Values estimated by a neural network for known or invented materials (not first-principles results):

At the ML-r2SCAN+rVV10 level, orthorhombic Sc2TiO5 [Cmc2_1] shows a ΔHf of -3.71 eV per atom.